Surrogate-model predictions for materials that may not exist (not calculations).

When silver vacancy diffusion in body-centered cubic silver phosphate (ion charge: 1, path: the easiest) is calculated with ML-HSE06 on a learned potential's paths, the migration energy is 0.03 eV.
When diffusion of interstitial lutetium in Lu2S3 (lutetium sulfide) [#70] (ion charge: 3, path: the easiest) is calculated with ML-r2SCAN on a learned potential's paths, the migration energy is 2.18 eV.
We ran ML-HSE06 on a learned potential's paths on lutetium vacancy diffusion in Lu2Ti2O7 (lutetium titanate) [#92] (ion charge: 3, path: the easiest) and found that its migration energy is 2.32 eV.
When O migration by the vacancy mechanism in Mg6PdO8 [Fm-3m] (charge: -2, path: the easiest) is calculated with ML-r2SCAN on a learned potential's paths, the migration energy is 2.03 eV.